compound & symmetry & theory & remark & result \\
\hline
PtSn on InAlAs₂(001) & - & ML-r²SCAN with HSE06 band edges & this method failed a lab check & electron barrier height 0.6 eV \\
MgLi₃S₈ & R3̄ & ML-r²SCAN+rVV10 & - & predicted band gap 0.2 eV \\